compound  space group  theory  largest principal value of ωp [eV]
titanium nickel carbide (Ti3NiC4)  Cmmm, no. 65  ML-r2SCAN meta-GGA  3.2
Mg10AlVZnGa  C2/m, no. 12  ML-r2SCAN meta-GGA  4.1
Y4InTeSe2  P-3m1  ML-r2SCAN+rVV10  3.3
calcium chromium copper germanide (CaCrCuGe2)  I-4m2, no. 119  ML-r2SCAN meta-GGA  3.3